Neural-network predictions for real and hypothetical materials (not calculations)

monoclinic C₉H₁₂N₂O₄ (P2₁, monoclinic)
functional: ML-r²SCAN
band gap Eg neglecting spin-orbit coupling (r2SCAN): 3.48 eV

C10F26O6P2Sn (P-1)
functional: ML-r²SCAN
band gap Eg neglecting spin-orbit coupling (r2SCAN): 5.20 eV

monoclinic barium gallium bismuth oxide BaGaBiO₄ (C2, monoclinic)
functional: ML-r²SCAN
band gap Eg neglecting spin-orbit coupling (r2SCAN): 3.61 eV

tetragonal thallium gallium aluminum bromide TlGaAl₂Br₈ (P4/m, tetragonal)
functional: ML-r²SCAN
band gap Eg neglecting spin-orbit coupling (r2SCAN): 4.15 eV

monoclinic sodium bismuth oxide NaBiO₂ (C2/c, monoclinic)
functional: ML-r²SCAN
band gap Eg neglecting spin-orbit coupling (r2SCAN): 1.62 eV

orthorhombic bismuth tantalum oxide BiTaO₄ (Pbcn, orthorhombic)
functional: ML-r²SCAN
band gap Eg neglecting spin-orbit coupling (r2SCAN): 3.26 eV

triclinic Si₁₆H₁₄N₂O₄Zn (P1̄, triclinic)
functional: ML-r²SCAN
band gap Eg neglecting spin-orbit coupling (r2SCAN): 2.18 eV

monoclinic cesium lanthanum uranium nitride Cs₃LaU₂N₆ (C2/m, monoclinic)
functional: ML-r²SCAN
band gap Eg neglecting spin-orbit coupling (r2SCAN): 1.17 eV